Values estimated by a neural network for materials that may not exist.

[ML-r²SCAN+rVV10] K2CuVSe4 (P3): hole mass (along c) = 5 m_e
[ML-r2SCAN] Er₂BaS₄ (erbium barium sulfide) (Fd3̄m): birefringence = 0.00
[ML-r²SCAN shifted to the HSE06 gap] Ca3As2 (Ia-3): predicted onset above band gap = 0.24 eV
[ML-r²SCAN+rVV10] P4 Te3 (R3̄m): elastic constant (C44) = 16 GPa
[ML-r²SCAN with HSE06 band edges] Cs₂NaScF₆ (cesium sodium scandium fluoride) (Fm3̄m), substitutional O impurity at the F site (O_F), in the growth that favours it most (remark: further charges may be stable): formation energy with Fermi level at valence band top (charge +1) = -0.3 eV
[ML-r2SCAN] Ge5 O16 Pb3 Sb2 (P1): mean sound speed = 2.4 km/s
[ML-r2SCAN] La4CuAl3 (P4/mmm): permittivity at 633 nm (ε1) = -4
[ML-r²SCAN+rVV10] CaSrMgS₃ (calcium strontium magnesium sulfide) (Pnma), at 300 K: median free path (heat carriers) = 17 nm
[ML-PBEsol] TaPt₅S (tantalum platinum sulfide) (P4/mmm), neutral Pt monovacancy (V_Pt): change of the net moment by a vacancy = 0.00 μB
[ML-r2SCAN] C3 Na2 O9 Sr2 (I2₁3): birefringence = 0.01
[ML-r2SCAN] In(OH)3 (R-3): electron polaron binding = 121 meV
[ML-r²SCAN shifted to the HSE06 gap] Ca4RuN4 (P-1): birefringence at 589 nm = 0.9
[ML-HSE06] RbKCeCl₆ (rubidium potassium cerium chloride) (P3̄1c): predicted band gap with spin-orbit coupling = 3.2 eV
[ML-r2SCAN] Ni3MnAl4 (R3): absorption of a small sphere in water (700 to 1350 nm) = 5.3 μm²/μm³
[ML-r²SCAN+U] As2 K2 Mn1 O8 (P3̄): hole mass (in the ab plane) = 13 m_e
[ML-r2SCAN] Ru₈Ir₄H (ruthenium iridium hydride) (Fd3̄m): density = 15 g/cm³
[ML-r²SCAN+rVV10] Fr2SeO3 (P-3m1): predicted least direct gap with spin-orbit coupling = 4.5 eV
[ML-r2SCAN] Ca-Ni-In compound Ca₃NiIn (C2/m): lowest plasma frequency = 2.0 eV
[ML-r2SCAN] Ag-Zn-Al compound Ag₂Zn₃Al₇ (P2/m): resistivity times mean free path along worst axis = 14 ×10⁻¹⁶ Ω m²
[ML-r2SCAN] ordered LaIn₀.₂Ga₀.₈ (P4/mmm): least unscreened plasma energy over polarisations = 2.6 eV
[ML-r2SCAN] ZrMoC2 (R-3m): states at Fermi level = 0.33 per eV per atom
[ML-r2SCAN] Co3Fe7Al2 (Cmcm): resistivity times mean free path along best axis = 11 ×10⁻¹⁶ Ω m²
[ML-r2SCAN] Au5 B2 Ge1 Mg2 (P4/mbm), neutral Ge monovacancy (V_Ge), Ge-rich: unrelaxed formation energy = 0.5 eV
[ML-r2SCAN] CaZn3O4 (P3m1): elastic constant (C33) = 167 GPa
[ML-r²SCAN+rVV10] Rb2Ba2UO6 (C2): predicted least direct gap = 2.5 eV
[ML-r2SCAN] Rh-Co-Zn-Ga compound RhCoZnGa (F4̄3m): interband ε2 (2 eV) = 19
[ML-r²SCAN+rVV10] CePm2NpS7 (P2), at 300 K: four phonon percent of heat carrying phonons scattering = 4.2
[ML-r²SCAN+rVV10] monoclinic Al₂O₃(100) grown on CuGaS₂(101): shortest distance across = 2.1 Å
[ML-r2SCAN] Fe2Rh5P (Amm2): interband ε2 (0.5 eV) = 67
[ML-r2SCAN] Y-In-Bi compound Y₄In₃Bi (R3̄m): colour CIELAB (L*) = 80
[ML-r2SCAN] Rh3 Sc2 Si5 Ta3 W13 (P3̄1m): interband ε2 (0.5 eV) = 70
[ML-r²SCAN+rVV10] Rb2 Se1 Si1 Te2 (C2/m): predicted band gap with spin-orbit coupling = 1.8 eV